the GaAs/SiGe (Ge content 21.875%) interface on a (001) Si substrate was studied in ML-HSE06 + spin-orbit coupling (remark: this method failed a lab check), where its CBM of Si₀.₇₈₁₂₅Ge₀.₂₁₈₇₅ relative to GaAs equals -0.31 eV.
fluorine in titanium at 700 K was studied in ML-DFT (r2SCAN), where its Gibbs free energy of grain boundary segregation equals -0.16 eV.